Estimated by a model fitted to DFT

I4/mmm titanium trialuminide (101) grown on P-3m1 magnesium chloride (0001) by ML-r2SCAN+rVV10 (remark: this method failed a lab check: work of separation) → work of separation 0.3 J/m²
P6_3/mmc titanium(0001) grown on Fd-3m germanium(111) by ML-r2SCAN+rVV10 (remark: this method failed a lab check: work of separation) → work of separation 3.2 J/m²
P63/mmc Ti2AlN(0001) on I4/mmm ZrAl3(101) by ML-r2SCAN+rVV10 → work of separation 3.7 J/m²
P4/nmm TaMoN(001) grown on P6/mmm LaGa2(0001) by ML-r2SCAN+rVV10 → work of separation 1.8 J/m²
Pm-3m LuMg(110) grown on Fm-3m tin telluride (110) by ML-r2SCAN+rVV10 (remark: this method failed a lab check: work of separation) → work of separation 1.5 J/m²
P2_1/m zirconium tritelluride (001) grown on Fm-3m scandium monosulfide (100) by ML-r2SCAN+rVV10 → work of separation 0.8 J/m²
I4/mmm zirconium trialuminide (001) grown on Pm-3m SrTl(110) by ML-r2SCAN+rVV10 → work of separation 1.7 J/m²
I4/mmm indium(001) grown on P6_3/mmc cobalt(10-10) by ML-r2SCAN+rVV10 → work of separation 2.3 J/m²
P6_3/mmc niobium diselenide (0001) grown on Fm-3m calcium sulfide (100) by ML-r2SCAN+rVV10 (remark: this method failed a lab check: work of separation) → work of separation 0.4 J/m²
Fm-3m zirconium dodecaboride (100) grown on P4/mmm CoPt(100) by ML-r2SCAN+rVV10 → work of separation 4.9 J/m²
Fd-3m ZrW2(100) grown on Fm-3m lithium selenide (111) by ML-r2SCAN+rVV10 (remark: this method failed a lab check: work of separation) → work of separation 1.5 J/m²
Pna2_1 beryllium silicon nitride (100) grown on P6_3mc cadmium selenide (10-10) by ML-r2SCAN+rVV10 → work of separation 1.3 J/m²
P6_3/mmc magnesium(0001) grown on P2_1/m titanium trisulfide (001) by ML-r2SCAN+rVV10 (remark: this method failed a lab check: work of separation) → work of separation 1 J/m²
Cmcm zirconium disilicide (001) grown on P6/mmm SrAg5(10-10) by ML-r2SCAN+rVV10 → work of separation 1.8 J/m²
P4/nmm lanthanum oxyfluoride (100) grown on C2/m alumina(100) by ML-r2SCAN+rVV10 → work of separation 1 J/m²
P21/m TaSe3(001) on Fm-3m HfN(100) by ML-r2SCAN+rVV10 → work of separation 1.9 J/m²